Machine-learning estimates for materials that may not exist (not simulated directly)

Rb2Bi(IO3)5 (space group Aem2) | ML-r²SCAN shifted to the HSE06 gap | birefringence Δn at long wavelengths 0.051